Machine-learning estimates, not calculations

Compound	Functional	Remark	Work of separation [J/m²]
I4/mmm TiAl3(112) on P42/n Hf3Ge(110)	ML-r2SCAN+rVV10	-	3.74
tetragonal Hf₅Te₄ (110)/rhombohedral Sr₂NBr (10-11) junction	ML-r2SCAN+rVV10	this method failed a lab check: work of separation	0.61
cubic Au (100)/orthorhombic Ge₂ON₂ (100) junction	ML-r2SCAN+rVV10	this method failed a lab check: work of separation	1.88
cubic BaSnO₃ (100)/tetragonal ZnGeAs₂ (100) junction	ML-r2SCAN+rVV10	-	1.23
tetragonal MnGa (001)/tetragonal Zr₃Te (110) junction	ML-r2SCAN+rVV10	-	3.71
hexagonal LiNbO₂ (0001)/hexagonal ZnO (10-10) junction	ML-r2SCAN+rVV10	-	1.55
monoclinic Ni₃Sn₄ (001)/cubic CoSi (100) junction	ML-r2SCAN+rVV10	-	2.42
hexagonal YSF (0001)/cubic Si (111) junction	ML-r2SCAN+rVV10	-	1.11
Fm-3m PtSn2(111) on R3m InSe(0001)	ML-r2SCAN+rVV10	this method failed a lab check: work of separation	0.3
monoclinic Pt₃Si (10-1)/cubic Rh (100) junction	ML-r2SCAN+rVV10	-	3.91
hexagonal MoC (10-11)/cubic RuAl (111) junction	ML-r2SCAN+rVV10	-	5.14
tetragonal TiAl (101)/tetragonal AlGaAs₂ (112) [zincblende (110)] junction	ML-r2SCAN+rVV10	this method failed a lab check: work of separation	1.79